{"formula": "Sn(100) on BaO-ended BaTiO3(001) (cubic perovskite structure)", "xc": "ML-r²SCAN+rVV10", "remark": "this method failed a lab check", "work of separation [J/m2]": 0.49}
{"formula": "film of Bi(0001) on Ta₂O₅(110) (B-type pentoxide structure)", "xc": "ML-r²SCAN+rVV10", "remark": "this method failed a lab check", "work of separation [J/m2]": 0.43}
{"formula": "film of Ce(001) on LaScO₃(001) (orthorhombic perovskite structure)", "xc": "ML-r²SCAN+rVV10", "remark": "this method failed a lab check", "work of separation [J/m2]": 1.68}
{"formula": "film of TiAl(101) on LiYF₄(112) (scheelite structure)", "xc": "ML-r²SCAN+rVV10", "remark": "this method failed a lab check", "work of separation [J/m2]": 0.69}
{"formula": "Mg(0001) on TiSi2(010) (C49 structure)", "xc": "ML-r²SCAN+rVV10", "remark": "this method failed a lab check", "work of separation [J/m2]": 1.78}
{"formula": "film of Pd(001) on N-terminated TaN(0001) (tungsten carbide structure)", "xc": "ML-r²SCAN+rVV10", "remark": "this method failed a lab check", "work of separation [J/m2]": 3.00}
{"formula": "film of Cu₃Au(111) on Ta₂O₅(100) (B-type pentoxide structure)", "xc": "ML-r²SCAN+rVV10", "remark": "this method failed a lab check", "work of separation [J/m2]": 0.77}
{"formula": "Rh(111) on Sr-ended SrMoO3(001) (cubic perovskite structure)", "xc": "ML-r²SCAN+rVV10", "remark": "this method failed a lab check", "work of separation [J/m2]": 1.61}